Predictions of a model fitted to DFT for known or invented materials (not calculations).

## Rh5PdPt6 (No. 71)
ML-DFT-r2SCAN results
elastic modulus (E): 270 GPa

## Fr2GeSe3 (No. 11)
ML-r2SCAN+rVV10 results
elastic modulus (E): 17.1 GPa